# Machine-learning estimates for real and hypothetical materials

When monoclinic Cr2CuGa2O8Zn [Pm] is calculated with ML-r2SCAN+U, the maximum integrated spin magnetization within an atomic sphere is 2.45 μB.
We ran ML-r2SCAN with HSE06's shift on glassy Al-Si-Zr-O (cation ratio Al:Si:Zr = 41:32:27) (remark: a learned potential made the glass; this method failed a lab check) and found that its refractive index at 633 nm is 1.756.
When rhombohedral BGaO12Ta2Tc2 [R3m] (evaluated at temperature T = 300 K) is calculated with ML-r2SCAN+U, the isochoric volumetric heat capacity is 2.72 MJ/(m³ K).
We ran ML-r2SCAN+U on RaSrCa2O6 [P-6m2] and found that its predicted direct-gap volume deformation potential aV is -1.99 eV.
When tetragonal sodium copper sulfide (NaCu3S2) [I-42d] is calculated with ML-r2SCAN+rVV10, the volumetric mass density is 4.84 g cm⁻³.
When cubic Cu-Ga compound CuGa4 [Im-3m] is calculated with ML-r²SCAN, the mean vibrational frequency is 134 cm-1.
We ran ML-r2SCAN+rVV10 shifted to the HSE06 gap on C7H3N2O6K [C2/c] and found that its photovoltaic efficiency limit of a 0.5 μm film from direct optical transitions is 1.5 %.
We ran ML-r2SCAN+rVV10 on monoclinic rubidium strontium uranium selenide (Rb2Sr2USe6) [C2/m] and found that its electron effective mass for density of states calculations is 23.2 m₀.